Surrogate-model predictions for real and hypothetical materials (not calculations)

| crystal | functional | remark | result |
|---|---|---|---|
| a-Si–Hf–O–N (25.9 at.% Si, 8.6 at.% Hf, 58.3 at.% O and 7.2 at.% N) | ML-r2SCAN+rVV10 | a learned potential made the glass | formation energy -2.87 eV/atom |
| stack with a mixed oxide of titanium (75%) and gadolinium (25%) between amorphous SiO2 and amorphous HfO2 | ML-r2SCAN | a learned potential made the glass; this method failed a lab check; the HfO2 is largely crystalline | threshold shift -0.142 V |